# Output of a DFT surrogate for real and hypothetical materials (not calculations)

Formula; Theory; Remark; Electron barrier height [eV]
tetragonal BaCu2O2(001) covered by hexagonal Zr5Si3(0001); ML-r²SCAN+rVV10 with HSE06 band edges; this method failed a lab check; 0.4
tetragonal Zr3GeO8(103) covered by D03 LaMg3(110); ML-r²SCAN+rVV10 with HSE06 band edges; this method failed a lab check; 1.3
orthorhombic Ba2In2O5(100) covered by hexagonal YGa2(10-11); ML-r²SCAN+rVV10 with HSE06 band edges; this method failed a lab check; 0.2
I4/mcm CuAl2(101) on Fm-3m CaO(100); ML-r²SCAN+rVV10 with HSE06 band edges; this method failed a lab check; 1.6
orthorhombic CaZrO3(010) covered by cubic TiN(100), coincidence cell 2; ML-r²SCAN+rVV10 with HSE06 band edges; this method failed a lab check; 1.2
rhombohedral RbLuO2(0001) covered by trigonal Sc2C(0001); ML-r²SCAN+rVV10 with HSE06 band edges; this method failed a lab check; 4.4
B1 MgO(100) covered by face-centered cubic Pt(110), coincidence cell 2; ML-r²SCAN+rVV10 with HSE06 band edges; this method failed a lab check; 3.9
cubic BaF2(111) covered by orthorhombic Hf3AlN(001); ML-r²SCAN+rVV10 with HSE06 band edges; this method failed a lab check; 1.7
hexagonal YCuO2(11-22) covered by bct In(101); ML-r²SCAN+rVV10 with HSE06 band edges; this method failed a lab check; 1.8
NaCl-type NdN(100) covered by orthorhombic ScSi(010); ML-r²SCAN+rVV10 with HSE06 band edges; "this method failed a lab check; 4f levels left out"; -0.5
tetragonal ThOTe(001) covered by hexagonal Sr(0001); ML-r²SCAN+rVV10 with HSE06 band edges; this method failed a lab check; -0.4
orthorhombic Sr2PdO3(001) covered by orthorhombic BaPd(010); ML-r²SCAN+rVV10 with HSE06 band edges; this method failed a lab check; 0.3
bixbyite Lu2O3(110) covered by hexagonal Re(0001); ML-r²SCAN+rVV10 with HSE06 band edges; this method failed a lab check; 2.0
P4/mmm TiAl(110) on P-3c1 Mg4Ta2O9(0001), fit 2; ML-r²SCAN+rVV10 with HSE06 band edges; this method failed a lab check; 1.5
cubic PbS(110) covered by orthorhombic WTe2(001); ML-r²SCAN+rVV10 with HSE06 band edges; this method failed a lab check; 0.3
Pm-3m TiRu(110) on R-3m NaTlO2(10-14); ML-r²SCAN+rVV10 with HSE06 band edges; this method failed a lab check; -0.6
wolframite-type InNbO4(110) covered by B2 HoHg(100); ML-r²SCAN+rVV10 with HSE06 band edges; "this method failed a lab check; 4f levels left out"; 0.4
Pm-3m LaSn3(110) on Pnma TlF3(010); ML-r²SCAN+rVV10 with HSE06 band edges; this method failed a lab check; -0.8
trigonal GeO2(10-10) covered by body-centered cubic Na(100); ML-r²SCAN+rVV10 with HSE06 band edges; this method failed a lab check; 0.7
hexagonal K3Sb(0001) covered by hexagonal WN(10-10); ML-r²SCAN+rVV10 with HSE06 band edges; this method failed a lab check; 0.7
P6/mmm ThNi2(10-11) on P-3m1 Ge2Sb2Te5(0001); ML-r²SCAN+rVV10 with HSE06 band edges; this method failed a lab check; 0.0
hexagonal AlN(11-20) covered by hexagonal TaB2(10-11); ML-r²SCAN+rVV10 with HSE06 band edges; this method failed a lab check; 2.5
cubic C(110) covered by tetragonal Mo2N(001), coincidence cell 4; ML-r²SCAN+rVV10 with HSE06 band edges; this method failed a lab check; 4.3
rhombohedral BaZrO3(11-20) covered by cubic ScAl3(110); ML-r²SCAN+rVV10 with HSE06 band edges; this method failed a lab check; 0.6